# Estimates from a network trained on simulations for materials that may not exist

With ML-r²SCAN+rVV10, we obtain for amorphous 37.4ZnO·33.9WO3·17Ga2O3·11.7SnO2 (remark: a learned potential made the glass) a material density of 5.85 g/cm³.
With ML-r²SCAN+rVV10, we obtain for amorphous 34.2Al2O3·29.5TiO2·20.1SiO2·16.1HfO2 (remark: a learned potential made the glass) a material density of 4.11 g/cm³.
Calculations on a-(Al2O3)0.83(B2O3)0.17 with ML-r²SCAN+rVV10 (remark: a learned potential made the glass) yield a material density of 3.00 g/cm³.
With ML-r²SCAN+rVV10, we obtain for amorphous 73.4BaO·26.6La2O3 (remark: a learned potential made the glass) a material density of 5.67 g/cm³.